Estimated by a model fitted to DFT

crystal; functional; remark; work of separation [J/m^2]
Cu₂SnTe₃(010) on top of FeNi₃(110); ML-estimated r²SCAN+rVV10; -; 2.34
NbSb₂(001) on top of MgAl₂O₄(111); ML-estimated r²SCAN+rVV10; this method failed a lab check: work of separation; 2.26
Mo(110) in contact with Al-terminated Ti₂AlN(0001); ML-estimated r²SCAN+rVV10; this method has passed no lab check, and failed one on pairs that react; 4.63
Fm-3m Au(111) on I4/mmm Mn2Au(001); ML-estimated r²SCAN+rVV10; -; 2.9
monoclinic MoO₂(100) on top of Al₄C₃(0001); ML-estimated r²SCAN+rVV10; this method failed a lab check: work of separation; 1.54
Pm-3m VTc(111) on Cmcm TaB(111); ML-estimated r²SCAN+rVV10; -; 5.25
P6/mmm YCu5(0001) on P63/mmc Cd(0001); ML-estimated r²SCAN+rVV10; -; 2.41
KHgF₃(110) on top of HfSe₃(001); ML-estimated r²SCAN+rVV10; -; 0.29